Machine-learning estimates, not calculations

Q: What does ML-HSE06 give for Mn substituting for Hf adjacent to W occupying one Hf site in monoclinic HfO2?
A: The neutral-state association energy is 2.6 eV.

Q: What does ML-estimated HSE06 give for a nearest-neighbor pair of a cobalt interstitial and zinc at a gallium site in β-Ga2O3 [C2/m] (remark: shallow levels aren't counted)?
A: The +1/0 ionization level above the VBM is 3.05 eV.

Q: What does ML-predicted HSE06 give for the Zn_Ga-Na_i complex in hexagonal GaN?
A: The binding energy for all-neutral constituents is 3.57 eV.

Q: What does ML-estimated HSE06 give for the N_O substitutional defect as a nearest neighbour of one Se atom in place of a host O atom in HfZrO4 [Pc] (an ordered alloy) (remark: shallow levels aren't counted)?
A: The (+5/+3) level measured from the valence band maximum is 1.33 eV.

Q: What does estimated HSE06 give for substitutional Sn on the Si sublattice beside B substituting for Si in β-Si3N4 [P63/m] (remark: shallow levels aren't counted)?
A: The energy of the 0/-1 transition above the valence band top is 0.9 eV.

Task: estimate the ML-HSE06 result for C on O's site next to interstitial Li in rhombohedral LaAlO3.
Answer: pair binding energy for a Fermi level at the valence band's top -0.65 eV

Q: What does surrogate HSE06 give for P on Si's site next to interstitial Si in diamond cubic Si?
A: The pair binding energy at total charge -1 is 1.51 eV.

Q: What does ML-estimated HSE06 give for Cl on N's site next to Zr on B's site in bulk hexagonal BN?
A: The binding energy (positive if they attract) (Cl_N(0) + Zr_B(-1) → Cl_N–Zr_B(-1)) is 2.21 eV.

Task: estimate the surrogate HSE06 result for a complex of a Re atom occupying a Si site and an extra, interstitial F atom in HfSiO4 [I41/amd].
Answer: binding energy of the +2 complex 1.74 eV

Q: What does ML-estimated HSE06 give for the Pd_C-Ti_C pair in 4H-SiC?
A: The neutral-state association energy is 0.63 eV.

Q: What does ML-r2SCAN give for W atom at an interstitial site carrying total charge +2 in anatase TiO2?
A: The migration enthalpy is 1.74 eV.

Q: What does surrogate HSE06 give for a nearest-neighbor pair of a Ti_Ca substitution and nickel at a calcium site in fluorite CaF2?
A: The binding energy (positive if they attract) (Ni_Ca(-1) + Ti_Ca(0) → Ni_Ca–Ti_Ca(-1)) is 0.61 eV.

Q: What does surrogate HSE06 give for the Sn_Al substitutional defect paired with one C atom in place of a host O atom at nearest-neighbour distance in theta-Al2O3 (remark: shallow levels aren't counted)?
A: The 0/-1 level relative to the VBM is 4.24 eV.

Task: estimate the estimated HSE06 result for a complex of strontium in place of one germanium atom and a vacant germanium site in rutile GeO2.
Answer: E_B (neutral) 3.21 eV

Q: What does ML-HSE give for W replacing Ga neighboring vanadium in an interstitial position in CuAu-type In0.5Ga0.5As (an ordered alloy)?
A: The binding energy (positive if they attract) (W_Ga(+1) + vanadium_i(+1) + e⁻ → W_Ga–vanadium_i(+1)) is 0.3 eV.

Q: What does ML-predicted HSE06 give for As on Ga's site next to Ba on Ga's site in zinc-blende GaAs [F-43m]?
A: The binding energy of the 0 complex is 0.55 eV.

Task: estimate the surrogate HSE06 result for the nearest-neighbour pair of one Sb atom in place of a host W atom and an interstitial O atom in 2H-WS2 [P63/mmc].
Answer: binding energy (attraction positive) for Sb_W(-1) + O_i(0) → Sb_W–O_i(-1) 0 eV

Task: estimate the estimated HSE06 result for a complex of Mg replacing an In atom and P replacing an O atom in bixbyite In2O3 [Ia-3].
Answer: binding energy (positive if they attract) (Mg_In(-1) + P_O(+3) → Mg_In–P_O(+2)) 2.12 eV

Q: What does surrogate HSE06 give for a V_Ge vacancy next to interstitial Na in zinc-blende SiGe (an ordered alloy)?
A: The binding energy (positive if they attract) (v_Ge(-1) + Na_i(+1) → v_Ge–Na_i(0)) is 1.03 eV.

Task: estimate the ML-HSE06 result for O on the Sc site paired with an extra, interstitial Cu atom in cubic Sc2O3.
Answer: pair binding energy at total charge -1 2.33 eV

Q: What does estimated HSE06 give for Sr at a W site beside P in place of one Se atom in 2H-WSe2 (remark: shallow levels aren't counted)?
A: The location of ε(0/-1) above the valence band edge is 0.45 eV.

Q: What does estimated r2SCAN give for Ta atom at an interstitial site in charge state +4 in Cu2O (cuprite)?
A: The migration energy is 0.99 eV.

Q: What does estimated HSE06 give for Sr on Mg's site next to a vacancy of Mg in periclase (MgO) (remark: shallow levels aren't counted)?
A: The ε(+1/0) − E_V is 0.45 eV.

Task: estimate the surrogate HSE06 result for a nearest-neighbor pair of a Mn_i interstitial and a V_O vacancy in orthorhombic Si2N2O (remark: shallow levels aren't counted).
Answer: energy of the -1/-2 transition above the valence band top 6.43 eV